Surrogate-model predictions

[ML-predicted r2SCAN+rVV10] MgH2 (110) covered by Tm (0001) (remark: this method failed a lab check: work of separation): work of separation = 1.7 J/m²
[ML-predicted r2SCAN+rVV10] Li (110) covered by YP (100): work of separation = 1.1 J/m²
[ML-predicted r2SCAN+rVV10] I41/a SrAu2O4(100) on Pn-3m Cu2O(111): work of separation = 2.2 J/m²
[ML-predicted r2SCAN+rVV10] RbF (100) covered by HoTe (100) (remark: this method failed a lab check: work of separation): work of separation = 0.4 J/m²
[ML-predicted r2SCAN+rVV10] NaF (110)–Pt3Sn (111) interface (remark: this method failed a lab check: a work of adhesion's change between two substrates): work of separation = 0.8 J/m²
[ML-predicted r2SCAN+rVV10] Hf2Ge (101) covered by YCo5 (0001): work of separation = 4.1 J/m²
[ML-predicted r2SCAN+rVV10] NiGe (210)–Co (0001) interface (remark: this method has passed no lab check, and failed one on pairs that react): work of separation = 2.8 J/m²
[ML-predicted r2SCAN+rVV10] Pm-3n V3Sb(110) on Im-3m V(100): work of separation = 5.2 J/m²
[ML-predicted r2SCAN+rVV10] Sr2Ge (001) covered by rhombohedral Ga2O3 (01-12): work of separation = 1.5 J/m²
[ML-predicted r2SCAN+rVV10] LaS (100) covered by PrHg (100): work of separation = 1.2 J/m²
[ML-predicted r2SCAN+rVV10] Pm-3m PdCu3(110) on Pm-3m SrZrO3(110) (remark: this method failed a lab check: work of separation): work of separation = 1.3 J/m²
[ML-predicted r2SCAN+rVV10] MgAl2Se4 (0001) covered by HoHg (111) (remark: this method failed a lab check: work of separation): work of separation = 0.9 J/m²
[ML-predicted r2SCAN+rVV10] KH (100) covered by K2Se (111): work of separation = 0.2 J/m²
[ML-predicted r2SCAN+rVV10] ZnF2 (110) covered by Ti2N (110) (remark: this method failed a lab check: work of separation): work of separation = 2.4 J/m²
[ML-predicted r2SCAN+rVV10] Cu3Au(111) on BiOCl(001) (matlockite structure) (remark: this method failed a lab check: a work of adhesion's change between two substrates): work of separation = 0.5 J/m²
[ML-predicted r2SCAN+rVV10] Im-3m Ra(110) on Pm-3m TbHg(111): work of separation = 1.3 J/m²